# Machine-learning estimates

ML-DFT-r2SCAN predicts that a-HfO₂–SiO₂–Lu₂O₃–Ta₂O₅ (48.6 mol% HfO₂, 38.4 mol% SiO₂, 10.2 mol% Lu₂O₃, 2.8 mol% Ta₂O₅) (remark: a learned potential made the glass) has a zero-frequency dielectric constant of 11.6.
ML-DFT-r2SCAN predicts that trigonal SrCaCu₂Si₂ in P3̄m1 has a plasma frequency of 4.80 eV.
ML-DFT-r2SCAN gives hexagonal BaInZn in P6₃/mmc a bulk modulus B0 of 32.2 GPa.
ML-r2SCAN+D3 predicts that a-Sn₁₆As₂₆Te₄₂Se₁₆ (at.%) (remark: a learned potential made the glass) has a predicted bandgap without tail states of 1.06 eV.